Machine-learning estimates, not calculations

[ML-estimated r2SCAN+rVV10] Sr2Nb2O7(010) on a Na2S5(110) substrate: work of separation = 0.36 J/m²